These calculated values have been blurred a little, so none is exact

Calculations on Ca_Ga-Be_Ga in β-gallium oxide (C2/m) with approximate HSE06 hybrid DFT yield a binding energy E_b for neutral pair from neutral constituents (positive means attraction) of 0.91 eV.
Calculations on interstitial Ag diffusion in hafnium silicate (I4₁/amd) (zircon-type, q = 0, unpaired electrons: 1) with approximate r2SCAN meta-GGA yield a migration barrier along [0 0 1] of 0.29 eV.
With approximate HSE06 hybrid DFT, we obtain for Si on Hf's site next to interstitial O in HfZrO4 (Pc) (an ordered alloy) a binding energy E_b for neutral pair from neutral constituents (positive means attraction) of 1.23 eV.
Calculations on Hᵢ-V_La in rhombohedral perovskite lanthanum aluminate with approximate HSE06 hybrid DFT (remark: the host may rearrange around v_La–H_i(0)) yield a (0/2-) defect level above the top of the valence band of 0.28 eV.
With approximate HSE06 hybrid DFT, we obtain for Hᵢ-W_In in IGZO (P2/m) (ordered alloy) (remark: W_In–H_i(+4) may not be converged) a (4+/3+) defect level above the top of the valence band of 1.52 eV.
With approximate HSE06 hybrid DFT, we obtain for interstitial Zn diffusion in calcium fluoride (Fm-3m) (fluorite-type, q = 0) a three-dimensional migration energy of 1.15 eV.
Calculations on Y_Hf-Ba_Hf in monoclinic hafnium oxide (P2₁/c) with approximate HSE06 hybrid DFT (remark: the host may rearrange around Ba_Hf–Y_Hf(+2); Ba_Hf–Y_Hf(0) has rearranged away from the named sites; the host may rearrange around Ba_Hf–Y_Hf(0)) yield a (2+/0) defect level above the top of the valence band of -0.11 eV.
With approximate HSE06 hybrid DFT, we obtain for V_Sc-N_O in C-type scandium oxide a binding energy E_b for N_O× + V_Sc′′′ ⇌ (N_O–V_Sc)′′′ (positive means attraction) of 0.03 eV.
Calculations on Mg on Cu's site in Cu2O (Pn-3m) with approximate HSE06 hybrid DFT (remark: the host may rearrange around Mg_Cu(-1)) yield a (0/-) defect level above the top of the valence band of 1.88 eV.
With approximate HSE06 hybrid DFT, we obtain for the point defect Ti_Mg in magnesium oxide a (+/0) defect level above the top of the valence band of 4.66 eV.
With approximate HSE06 hybrid DFT, we obtain for N_C-B_C in 4H-silicon carbide a binding energy E_b for B_C′ + N_C• ⇌ (B_C–N_C)× (positive means attraction) of 0.4 eV.
With approximate HSE06 hybrid DFT, we obtain for Ti_Al-Ga_Al in aluminum nitride a binding energy E_b for Ga_Al× + Ti_Al• ⇌ (Ga_Al–Ti_Al)• (positive means attraction) of -0.23 eV.
Calculations on interstitial Cr diffusion in zirconium silicate (I4₁/amd) (zircon-type, q = +3, unpaired electrons: 3) with approximate r2SCAN meta-GGA yield a migration barrier along [0 0 1] of 0.89 eV.
Calculations on O_N-B_N in hexagonal boron nitride with approximate HSE06 hybrid DFT yield a (+/0) defect level below the bottom of the conduction band of 3.07 eV.
With approximate HSE06 hybrid DFT, we obtain for F on O's site next to F on O's site in monoclinic ZrO2 (P21/c) a binding energy E_b for F_O× + F_O• ⇌ (F_O–F_O)• (positive means attraction) of -0.11 eV.
With approximate r2SCAN meta-GGA, we obtain for the Pd–vacancy pair moving on the Co sublattice in cobalt disilicide (Fm-3m) (fluorite-type) a three-dimensional migration energy of 2.38 eV.
Calculations on Li on Zn's site next to interstitial H in zinc-blende ZnSe (F-43m) with approximate HSE06 hybrid DFT yield a (0/2-) defect level below the bottom of the conduction band of 0.01 eV.
Calculations on V_O-C_O in α-alumina (R-3c) with approximate HSE06 hybrid DFT (remark: the host may rearrange around C_O–v_O(-3); a lower state of C_O–v_O(-3) may be missing) yield a binding energy E_b for C_O′′ + V_O′ ⇌ (C_O–V_O)′′′ (positive means attraction) of 0.28 eV.
With approximate HSE06 hybrid DFT, we obtain for V_Se-P_Se in 2H-tungsten diselenide (P6₃/mmc) a binding energy E_b for neutral pair from neutral constituents (positive means attraction) of 0.45 eV.
With approximate r2SCAN meta-GGA, we obtain for interstitial Ar diffusion in yttrium oxide (Ia-3) (bixbyite, q = 0) a three-dimensional migration energy of 2.21 eV.
Calculations on V_Ga-Ca_Ga in gallium nitride with approximate HSE06 hybrid DFT (remark: Ca_Ga–v_Ga can rearrange into a lower defect) yield a binding energy E_b for Ca_Ga′ + V_Ga′′ ⇌ (Ca_Ga–V_Ga)′′′ (positive means attraction) of -0.6 eV.
With approximate HSE06 hybrid DFT, we obtain for P_Ge-Al_Ge in germanium a binding energy E_b for neutral pair from neutral constituents (positive means attraction) of 1.66 eV.
With approximate HSE06 hybrid DFT, we obtain for V_Si-F_O in sinoite (disilicon dinitride oxide) (remark: the host may rearrange around F_O–v_Si(0)) a (0/-) defect level above the top of the valence band of 2.66 eV.
Calculations on Ta_Mo-Se_S in 2H-molybdenum disulfide (P6₃/mmc) with approximate HSE06 hybrid DFT yield a binding energy E_b for p-type limit, E_F = E_v (positive means attraction) of -0.44 eV.